{"compound": "tetragonal Ba4LiAg3F12", "space_group": "I4/mcm, No. 140", "method": "ML-r2SCAN+U", "Debye temp. [K]": 236}
{"compound": "orthorhombic Ca2ScAlS5", "space_group": "Cmc21, No. 36", "method": "ML-DFT-r2SCAN", "conduction-band density-of-states effective mass [m0]": 0.8}
{"compound": "orthorhombic Y2PdRu2", "space_group": "Immm, No. 71", "method": "ML-DFT-r2SCAN", "N(E_F) [per eV per atom]": 0.6}
{"compound": "rhombohedral LaMoN3", "space_group": "R3c, No. 161", "method": "ML-DFT-r2SCAN", "largest phonon DOS gap [cm-1]": 89}
{"compound": "monoclinic ZrSi2O6", "space_group": "C2/c, No. 15", "method": "ML-DFT-r2SCAN", "effective hole mass along the crystallographic c axis [m0]": 2.3}
{"compound": "P63/mmc C (0001) on top of I-42d CaGeN2 (100)", "method": "ML-r2SCAN+rVV10 with HSE06 band edges", "remark": "this method failed a lab check", "p-type SBH [eV]": 1.5}
{"compound": "rhombohedral NdAl3(BSe3)4", "space_group": "R32, No. 155", "method": "ML-DFT-r2SCAN", "energy offset between the first and second valence bands [eV]": 0.06}
{"compound": "In0.125Ga0.875As0.6875P0.3125/Hg0.1875Cd0.8125S on InP(001)", "method": "ML-HSE06+SOC", "estimated band gap E_g of Hg0.1875Cd0.8125S [eV]": 1.7}
{"compound": "hexagonal LaCo2Ni3", "space_group": "P6/mmm, No. 191", "method": "ML-DFT-r2SCAN", "logarithmic volume derivative of the magnetic moment": 0.8}
{"compound": "orthorhombic dibismuth triselenide (Bi2Se3)", "space_group": "Pnma, No. 62", "system": "vacancy on the Bi sublattice (V_Bi), in the growth limit that most favours this defect", "method": "ML-r2SCAN+rVV10 with HSE06 band edges", "remark": "further charges may be stable", "formation energy (charge +2, Fermi level at VBM) [eV]": 0.2}
{"compound": "LiMgN2H5F4", "space_group": "Pna21", "method": "ML-DFT-r2SCAN", "C13 [GPa]": 28}
{"compound": "orthorhombic AcRhO3 (100) surface", "space_group": "Pnma, No. 62", "method": "ML-DFT-r2SCAN", "energy of occupied surface states above the valence band maximum [eV]": 0.12}